Calculated results with some random noise added

## diamond-cubic carbon, B_i diffusion, q = -1, unpaired electrons: 2
approximate r2SCAN results
migration barrier in all three dimensions: 4.5 eV

## TiO2 [P42/mnm], Mg migration by the vacancy mechanism, rutile, on Ti's site, paired with a vacancy of Ti, charge -6
approximate r2SCAN results
remark: 1 of the search's elastic bands or relaxations gave no result, which could hide a lower path; The guest and the vacancy have formal charges of one sign, so they may repel, and be kept together only by the definition
migration barrier in all three dimensions: 1.64 eV

## zinc-blende ZnSe, F_i diffusion, q = -1
approximate r2SCAN results
migration barrier in all three dimensions: 0.93 eV

## tetragonal zirconium(IV) oxide, diffusion of Zr-site Al via Zr vacancies, q = -5
approximate r2SCAN results
remark: The guest and the vacancy have formal charges of one sign, so they may repel, and be kept together only by the definition; With this defect the whole of the smaller supercell can distort from the tetragonal structure, and fall in r2SCAN by 0.8 eV; The lowest form's or the saddle's largest moves, in the smaller cell and then in HSE06, add up to over 0.8 Å, so HSE06's value is less sure
migration barrier along [0 0 1]: 2.19 eV

## ordered ferroelectric Hf0.5Zr0.5O2, Na_i diffusion, q = +1
approximate r2SCAN results
migration barrier along [1 0 0]: 2.02 eV

## zinc-blende gallium monophosphide, diffusion of P-site N via P vacancies, q = +1
approximate r2SCAN results
remark: At the lowest form or the saddle a carrier is only weakly bound, and spreads over much of the supercell
migration barrier in all three dimensions: 2.65 eV

## corundum aluminum(III) oxide, As_i diffusion, q = -1
approximate r2SCAN results
migration barrier in all three dimensions: 1.5 eV

## bixbyite diindium trioxide, diffusion of In-site Mg via In vacancies, q = -4
approximate r2SCAN results
remark: The guest and the vacancy have formal charges of one sign, so they may repel, and be kept together only by the definition
migration barrier in all three dimensions: 1.96 eV

## β-gallium sesquioxide, Pd_i diffusion, q = 0
approximate r2SCAN results
migration barrier along [0 1 0]: 0.24 eV

## fluorite-type cobalt disilicide, diffusion of Co-site Cu via Co vacancies
approximate r2SCAN results
migration barrier in all three dimensions: 2.37 eV

## SiC [F-43m], Ag migration by the interstitial mechanism, 3C, charge +1
approximate r2SCAN results
migration barrier in all three dimensions: 1.23 eV

## bulk 2H-moly disulfide, interstitial vanadium diffusion, q = +2, unpaired electrons: 3
approximate r2SCAN results
remark: r2SCAN's barrier changed by -0.14 eV from the smaller supercell to the larger, so it may not be converged in the cell's size
migration energy in the (0 0 1) plane: 1.24 eV

## bixbyite scandium sesquioxide, diffusion of O-site N via O vacancies, q = +1
approximate HSE06 results
migration barrier in all three dimensions: 1.52 eV

## zircon-type ZrSiO4, La_i diffusion, q = +3
approximate HSE06 results
remark: In r2SCAN a form with the displaced host atom further from the guest, or the host further rearranged, lies up to 0.2 eV below the lowest compact form
migration barrier along [0 0 1]: 1.74 eV

## orthorhombic disilicon dinitride oxide, Sn_i diffusion, q = 0
approximate r2SCAN results
migration barrier along [0 0 1]: 0.66 eV

## wurtzite beryllium monoxide, Sb_i diffusion, q = -1
approximate r2SCAN results
migration energy in the (0 0 1) plane: 1.39 eV

## C54 titanium disilicide, N_i diffusion
approximate r2SCAN results
migration barrier along [0 1 1]: 0.92 eV

## GeO2 [P3121], Zr migration by the interstitial mechanism, α-quartz, charge +4
approximate HSE06 results
migration barrier along [0 0 1]: 0.69 eV

## wurtzite gallium mononitride, diffusion of Ga-site Ti via Ga vacancies, q = -2
approximate HSE06 results
migration energy in the (0 0 1) plane: 2.4 eV

## tetragonal strontium titanium trioxide, Ni_i diffusion, q = +2
approximate r2SCAN results
remark: At the highest saddle the closed shell isn't the lowest electronic state; If the spin changes on the way, to 2 unpaired electrons, the barrier in r2SCAN could be as low as 1.77 eV; If the spin changes on the way, to 2 unpaired electrons, the barrier in HSE06 could be as low as 1.78 eV
migration barrier in all three dimensions: 2.85 eV

## ordered crystalline indium gallium zinc oxide, Ca_i diffusion, q = +2
approximate r2SCAN results
migration barrier along [0 1 0]: 1.85 eV

## rhombohedral yttrium oxide fluoride, diffusion of Y-site Ti via Y vacancies, q = -2
approximate r2SCAN results
remark: In r2SCAN the search met a form with two or more host atoms on other elements' sites, 2.3 eV under the path's top; The lowest form's or the saddle's largest moves, in the smaller cell and then in HSE06, add up to over 0.8 Å, so HSE06's value is less sure
migration energy in the (0 0 1) plane: 3.43 eV

## diamond-cubic germanium, diffusion of Ge-site Sn via Ge vacancies, q = -1, unpaired electrons: 1
approximate HSE06 results
remark: At the lowest form or the saddle a carrier is only weakly bound, and spreads over much of the supercell; The program warned of excitonic_instability at the lowest form or on the highest hop, so an electronic state may not be the lowest
migration barrier in all three dimensions: 0.88 eV

## bulk 2H-tungsten(IV) selenide, Li_i diffusion, q = +1
approximate r2SCAN results
migration energy in the (0 0 1) plane: 0.26 eV